Calculated results with some random noise added

formula  symmetry  case  functional  remark  result
bixbyite In2O3  Ia-3  interstitial F next to interstitial F  approximate HSE06 hybrid DFT  F_i–F_i(+1) can rearrange into a lower defect; F_i–F_i can rearrange into a lower defect; F_i(+1) can rearrange into a lower defect; F_i can rearrange into a lower defect  E_b for Fermi level at the host's own trapped hole's level (positive means attraction) 0.01 eV
4H-carborundum  -  Ni_{i} diffusion, net charge 0  approximate r2SCAN meta-GGA  -  migration energy for two-dimensional diffusion in the (0 0 1) plane 1.54 eV
monoclinic hafnium zirconate  Pc  complex of Y on the Zr site and Ta on the Hf site, ordered alloy  approximate HSE06 hybrid DFT  -  E_b for Fermi level in the middle of the gap (positive means attraction) 0.17 eV
wurtzite gallium mononitride  -  complex of Be in an interstitial position and Mg on the Ga site  approximate HSE06 hybrid DFT  -  E_b for neutral pair from neutral constituents (positive means attraction) 4.05 eV
2H-molybdenum(IV) sulfide  -  complex of the S vacancy and Re on the Mo site  approximate HSE06 hybrid DFT  the donor level of Re_Mo is probably too deep  E_b for (Re_{Mo}–V_{S})⁺ from Re_{Mo}⁺ + V_{S}⁰ (positive means attraction) 0.1 eV
rutile SnO2  P42/mnm  Al on Sn's site next to In on Sn's site  approximate HSE06 hybrid DFT  -  E_b for neutral pair from neutral constituents (positive means attraction) 0.96 eV
zincblende indium monophosphide  -  complex of the In vacancy and Sn on the In site  approximate HSE06 hybrid DFT  Sn_In–v_In can rearrange into a lower defect; v_In can rearrange into a lower defect  E_b for (Sn_{In}–V_{In})⁻ from Sn_{In}⁺ + V_{In}²⁻ (positive means attraction) 0.66 eV
beta-gallia  -  complex of the Ga vacancy and Zn on the Ga site  approximate HSE06 hybrid DFT  Zn_Ga–v_Ga(-3) may not be converged; Zn_Ga–v_Ga can rearrange into a lower defect; the host may rearrange around v_Ga(-2); v_Ga can rearrange into a lower defect  E_b for Fermi level in the middle of the gap (positive means attraction) -0.64 eV
diamond-cubic germanium  -  Na_{i} diffusion, singly positive  approximate r2SCAN meta-GGA  -  E_m (3D) 0.61 eV
Si  Fd-3m  vanadium migration by the interstitial mechanism, diamond-cubic, charge +2, unpaired electrons: 3  approximate HSE06 hybrid DFT  -  E_m (3D) 1.54 eV
HfO2  Pca21  vacancy of Hf next to a vacancy of O  approximate HSE06 hybrid DFT  -  transition level ε(2-/3-) measured from the VBM 5.31 eV
alpha-calcium difluoride  -  complex of interstitial F and Y on the Ca site  approximate HSE06 hybrid DFT  the host may rearrange around Y_Ca–F_i(-2); the host may rearrange around Y_Ca(-1)  E_b for Fermi level at the conduction band minimum (positive means attraction) 0.25 eV
α-quartz silicon(IV) oxide  -  complex of the Si vacancy and C on the Si site  approximate HSE06 hybrid DFT  the host may rearrange around C_Si–v_Si(-1); C_Si–v_Si(-2) has rearranged away from the named sites; the host may rearrange around C_Si–v_Si(-2); C_Si–v_Si(-2) may not be converged; C_Si–v_Si can rearrange into a lower defect  transition level ε(-/2-) measured from the VBM 4.13 eV
hexagonal boron nitride  -  Pd_{i} diffusion, net charge 0  approximate r2SCAN meta-GGA  -  migration energy for two-dimensional diffusion in the (0 0 1) plane 0.48 eV
2H-WS2  P63/mmc  N on S's site next to N on S's site  approximate HSE06 hybrid DFT  N_S–N_S(-2) has its parts in two layers  E_b for (N_{S}–N_{S})²⁻ from N_{S}⁻ + N_{S}⁻ (positive means attraction) -0.41 eV
3C-gallium monophosphide  -  complex of the P vacancy and Cd on the Ga site  approximate HSE06 hybrid DFT  v_P can rearrange into a lower defect  E_b for neutral pair from neutral constituents (positive means attraction) 2.68 eV
2H-WSe2  P63/mmc  N on Se's site  approximate HSE06 hybrid DFT  at or just beyond a band edge in HSE06  transition level ε(+/0) measured down from the CBM 1.59 eV
alpha-aluminium oxide  -  complex of Zn on the Al site and N on the O site  approximate HSE06 hybrid DFT  N_O–Zn_Al(+4) may not be converged  E_b for (N_{O}–Zn_{Al})⁴⁺ from N_{O}³⁺ + Zn_{Al}⁺ (positive means attraction) 1.36 eV
wurtzite aluminium nitride  P63mc  complex of O on the N site and Mg on the Al site  approximate HSE06 hybrid DFT  -  E_b for neutral pair from neutral constituents (positive means attraction) 6.01 eV
tetragonal germanium oxide  -  complex of N on the O site and As on the Ge site  approximate HSE06 hybrid DFT  -  transition level ε(+/0) measured down from the CBM 2.41 eV
monoclinic zirconium oxide  P21/c  complex of the O vacancy and C on the O site  approximate HSE06 hybrid DFT  C_O–v_O(+6) may not be converged  transition level ε(6+/0) measured from the VBM 2.84 eV
beta-Si3N4  P63/m  Ge on Si's site next to Ti on Si's site  approximate HSE06 hybrid DFT  -  E_b for (Ge_{Si}–Ti_{Si})⁻ from Ge_{Si}⁰ + Ti_{Si}⁻ (positive means attraction) -0.18 eV
cubic scandium(III) oxide  Ia-3  complex of N on the O site and Al on the Sc site  approximate HSE06 hybrid DFT  -  E_b for (Al_{Sc}–N_{O})⁰ from Al_{Sc}⁰ + N_{O}⁰ (positive means attraction) -0.08 eV
rhombohedral lanthanum aluminum oxide  R-3c  complex of the Al vacancy and Ca on the La site  approximate HSE06 hybrid DFT  -  E_b for Fermi level at the conduction band minimum (positive means attraction) -0.84 eV
monoclinic indium gallium zinc oxide  P2/m  complex of W on the In site and Sn on the In site, ordered alloy  approximate HSE06 hybrid DFT  -  E_b for (Sn_{In}–W_{In})³⁺ from Sn_{In}⁺ + W_{In}²⁺ (positive means attraction) -0.79 eV
zincblende SiGe  F-43m  complex of P on the Ge site and P on the Ge site, ordered alloy  approximate HSE06 hybrid DFT  P_Ge–P_Ge(0) can rearrange into a lower defect; P_Ge–P_Ge can rearrange into a lower defect  transition level ε(+/0) measured down from the CBM -0.44 eV
B1 magnesium monoxide  -  complex of Na on the Mg site and B on the Mg site  approximate HSE06 hybrid DFT  -  E_b for (B_{Mg}–Na_{Mg})⁺ from B_{Mg}⁺ + Na_{Mg}⁰ (positive means attraction) 1.05 eV
HfSiO4  I41/amd  Y on Hf's site next to a vacancy of O  approximate HSE06 hybrid DFT  -  E_b for (Y_{Hf}–V_{O})⁻ from Y_{Hf}⁻ + V_{O}⁰ (positive means attraction) 0.41 eV
garnet Y3Al5O12  -  La_{i} diffusion, triply positive  approximate r2SCAN meta-GGA  r2SCAN's barrier changed by -0.34 eV from the smaller supercell to the larger, so it may not be converged in the cell's size; In r2SCAN a form with the displaced host atom further from the guest, or the host further rearranged, lies up to 0.4 eV below the lowest compact form  E_m (3D) 1.67 eV
cubic Y2O3  Ia-3  Al on Y's site next to Ca on Y's site  approximate HSE06 hybrid DFT  -  E_b for neutral pair from neutral constituents (positive means attraction) 0.28 eV
zincblende zinc(II) sulfide  F-43m  complex of the S vacancy and Na on the Zn site  approximate HSE06 hybrid DFT  -  transition level ε(+/-) measured from the VBM 2.28 eV
zincblende boron monoarsenide  -  interstitial vanadium diffusion, singly positive, unpaired electrons: 2  approximate HSE06 hybrid DFT  -  E_m (3D) 2.55 eV